Machine-learning estimates, not calculations

{"formula": "cubic Y2O3", "case": "Te_O-N_O pair", "xc": "ML-HSE06", "pair binding energy for (N_O-Te_O)^- formed from N_O^- + Te_O^0 (positive means attraction) [eV]": 0.27}
{"formula": "rutile GeO2", "case": "Zn_Ge-Lu_Ge pair", "xc": "ML-estimated HSE06", "pair binding energy for (Lu_Ge-Zn_Ge)^- formed from Lu_Ge^- + Zn_Ge^0 (positive means attraction) [eV]": 0.7}
{"formula": "CuAu-I ordered GaInAs2", "case": "H_i-Be_In pair, ordered alloy", "xc": "surrogate HSE06", "pair binding energy for (Be_In-H_i)^0 formed from Be_In^- + H_i^+ (positive means attraction) [eV]": 0.75}
{"formula": "hafnium zirconium oxide (HfZrO4)", "sg": "Pc, No. 7", "case": "V_O-W_Hf pair, ordered alloy", "xc": "surrogate HSE06", "remark": "shallow levels aren't counted", "(+/0) charge transition level above the VBM [eV]": 3.78}